# ML estimates

ML-r2SCAN run on LaMnIn [Pnma, #62] finished: largest spin moment within a sphere = 4.14 μB
ML-r²SCAN+rVV10 run on amorphous Ta0.51Nb0.31Zr0.18Ox (remark: a learned potential made the glass) finished: mean coordination of the cations = 5.78
ML-r²SCAN+U run on (010) CoCaF5 surface [Immm, #71], from the bulk band edges finished: electron affinity = 6.10 eV
ML-r2SCAN run on Cr3Se4 [C2/m, #12], neutral vacancy on the chromium sublattice (VCr), chromium chemical potential at its upper limit finished: change of net moment = -5.06 μB
ML-r2SCAN run on Ba5TiIn9FeCo4 [I-4m2, #119] finished: bulk over shear modulus = 1.87
ML-r2SCAN run on Mo11Fe [C2/m, #12] finished: permittivity at 633 nm (ε1) = -1.3
ML-r2SCAN run on Mg3Zr [Fm-3m, #225] finished: colour CIELAB (L*) = 81.6
ML-r2SCAN run on ordered LaIn0.125Al0.875O3 [Pm-3m, #221] finished: estimated gap slope with log volume = -1.74 eV
ML-r2SCAN run on Ag2MgGeSe4 [I-4, #82] finished: electron polaron binding = 8 meV
ML-r²SCAN+rVV10 run on hexagonal Re (10-10)/cubic GaAs (110) interface finished: interface dipole = 0.46 eV
ML-r2SCAN run on Ni5Ga3Sn2 [Cmcm, #63] finished: width of hyperbolic range = 0.000 eV
ML-r2SCAN run on Ti3CAs [Cmcm, #63] finished: interband ε2 (5 eV) = 10.5